Machine-learning estimates, not calculations

Task: estimate the ML-predicted r2SCAN+rVV10 result for the hexagonal TiSe(10-10)/cubic Ag(111) interface.
Answer: work of separation 1 J/m²